formula, space group, system, method, remark, result
BiGeLaMnRu₅Sc₂, No. 1, -, ML-r2SCAN meta-GGA, -, B_0 141 GPa
Ag₂Al₂S₃Te, No. 5, "single Ag ↔ Al site swap, charge: 0", ML-r2SCAN meta-GGA, -, swap energy ΔE_swap for two nearby atoms 1.84 eV
Fe₀.₅₂B₀.₂₂Hf₀.₁₆Zr₀.₁ amorphous alloy, -, -, ML-r2SCAN meta-GGA, a learned potential made the glass, density (d) 8.88 g/cc
CsInW2O8, Ama2, -, ML-HSE06 hybrid DFT, -, high-frequency dielectric constant 3.46